ML-r2SCAN gives Cu4OsCo3 (Immm) a logarithmic derivative of the magnetic moment with respect to volume of 0.80.

ML-r2SCAN predicts that Ta₆As₅ (C2/m, No. 12) has an inverse volume compressibility of 157 GPa.